# Values estimated by a neural network for real and hypothetical materials

C8H24FeN2Se10Ga4 (space group I-4, No. 82)
functional: ML-r2SCAN+rVV10 shifted to the HSE06 gap
n⊥c (λ = 589 nm): 2.05

LiBi(SO4)2 (space group R-3)
functional: ML-r2SCAN shifted to the HSE06 gap
n⊥c (λ = 589 nm): 1.84

BiO3Tl (space group P-31c, No. 163)
functional: ML-r2SCAN+rVV10 shifted to the HSE06 gap
n⊥c (λ = 589 nm): 2.73

Br4CaF4Sr3 (space group P4mm, No. 99)
functional: ML-r2SCAN shifted to the HSE06 gap
n⊥c (λ = 589 nm): 1.78

HgHfCl6 (space group R-3)
functional: ML-r2SCAN+rVV10 shifted to the HSE06 gap
n⊥c (λ = 589 nm): 2.06

GeS2 (space group I-42d, No. 122)
functional: ML-r2SCAN shifted to the HSE06 gap+SOC
n⊥c (λ = 589 nm): 2.46

Cl6K2Pu (space group I4/mmm, No. 139)
functional: ML-r2SCAN+rVV10 shifted to the HSE06 gap
n⊥c (λ = 589 nm): 1.79

K2PbZnO4 (space group I-4)
functional: ML-r2SCAN shifted to the HSE06 gap
n⊥c (λ = 589 nm): 2.15

ZnP4 (space group P41212)
functional: ML-r2SCAN shifted to the HSE06 gap
n⊥c (λ = 589 nm): 4.13

AgNSr2 (space group R-3m, No. 166)
functional: ML-r2SCAN shifted to the HSE06 gap
n⊥c (λ = 589 nm): 3.45

Fe2Na2O6Zr (space group R-3m, No. 166)
functional: ML-r2SCAN+U shifted to the HSE06 gap
n⊥c (λ = 589 nm): 2.11

B6O18Sr7Zr (space group R-3, No. 148)
functional: ML-r2SCAN shifted to the HSE06 gap
n⊥c (λ = 589 nm): 1.72